Estimated by a model fitted to DFT

| compound | theory | remark | work of separation (WoS) [J/m²] |
|---|---|---|---|
| P4̄m2 InGaSb₂(112) [zincblende (110)] covered by Pm3̄m PdCu₃(110) | surrogate r2SCAN+rVV10 | this method failed a lab check: work of separation | 2.33 |